Surrogate-model predictions

tetragonal GeO2, nearest-neighbour configuration of the B-on-Ge substitution and S on the O sublattice / ML-predicted HSE06 / binding energy of the complex formed via B_Ge(-1) + S_O(+4) → B_Ge–S_O(+3): 3.62 eV
θ-Al2O3, arsenic substituting for oxygen paired with hafnium replacing an aluminum atom / ML-predicted HSE06 / neutral-state association energy: 3.37 eV